Rough figures, taken from calculations and perturbed at random

approximate HSE06 gives the C-on-O substitution directly beside Ge occupying one Si site in α-quartz SiO2 (remark: C_O–Ge_Si can rearrange into a lower defect) a (0/-1) level measured from the valence band maximum of 5.16 eV. approximate HSE06 predicts that a complex of Ga on the Al sublattice and the Ga_Al substitutional defect at nearest-neighbour separation in α-Al2O3 has an energy of the +1/0 transition above the valence band top of -0.32 eV. approximate HSE06 predicts that Mg in place of one Si atom beside substitutional Al on the Si sublattice in 4H-SiC has an energy of the -2/-3 transition above the valence band top of 1.56 eV. approximate HSE06 gives a complex of Lu on the Hf site and interstitial Li in monoclinic HfO2 (remark: some electrons of Lu_Hf–Li_i(-1) may be the host's own; some electrons of Lu_Hf–Li_i(-2) may be the host's own) a transition level for -1/-2 relative to the VBM of 5.25 eV. approximate HSE06 gives La at a site normally held by Zr with Sr substituting for Zr as its nearest neighbour in monoclinic ZrO2 (remark: the host may rearrange around La_Zr–Sr_Zr(0); the host may rearrange around La_Zr–Sr_Zr(-1)) a transition level for 0/-1 relative to the VBM of 0.8 eV. approximate HSE06 predicts that the F-on-O substitution directly beside a single Si atom replacing Y in C-type Y2O3 has a 0/-1 thermodynamic level (from VBM) of 4.37 eV.